Compound	Space group	Functional	Remark	Result
tetragonal Y4PdGe3	P4/mmm	ML-r2SCAN	-	position of the lowest plasmon resonance 14.1 eV
trigonal RaBVO5	P3_121	ML-r2SCAN	-	energy harvesting figure of merit in the optimum orientation 1.33 GPa
CaMoSe5	Cm	ML-r2SCAN+U and HSE06	-	maximum thickness-shear-mode (TSM) coupling coefficient k² 9.6 %
Au3Ga	Cmcm	ML-r2SCAN	-	smallest intraband plasma frequency 5.75 eV
trigonal NiCu(SeO4)2(0001)	P-3m1	ML-r2SCAN+U	-	predicted electronic band gap of the surface 0.42 eV
TlAgCd2Te4	Pmn21	ML-HSE06	-	reflectance in the transparent region below the gap 0.241
triclinic Si14H24N2O16S2	P-1	ML-r2SCAN+rVV10 shifted to the HSE06 gap	-	index of refraction n for 589 nm light 1.61
AlC3N2	P63/mmc	ML-r2SCAN	-	density of states at the Fermi energy 0.162 per eV per atom
amorphous Co66Ca34 oxynitride with 28% N	-	ML-r2SCAN+rVV10	a learned potential made the glass	average bond distance 2.262 Å
Sc2MoO6	P321	ML-r2SCAN	-	maximum longitudinal g coefficient 9 mV m/N
tetragonal IrRuGeO6	P4_2nm	ML-r2SCAN	-	ΔE to next VB (same spin) 0.013 eV
VAu8Al2	Cm	ML-r2SCAN	-	slope of ln(magnetic moment) vs. ln(volume) 0.92
Ba2Pd(IrO4)2	C2/m	ML-r2SCAN	-	r2SCAN-calculated gap in the absence of spin-orbit effects 0.34 eV
cubic C(110)/GaPO4(10-12) stack	-	ML-r2SCAN+rVV10 with HSE06 band edges	-	conduction band offset of C with respect to GaPO4 1.20 eV
R3c BaB2O4(11-20) on P2/c ScTaO4(11-1)	-	ML-r2SCAN+rVV10 with HSE06 band edges	-	conduction band offset of BaB2O4 with respect to ScTaO4 0.68 eV
orthorhombic ordered Rb0.5Na0.5YSe2	C222_1	ML-r2SCAN+rVV10	-	predicted volume deformation potential of the minimum direct band gap 2.21 eV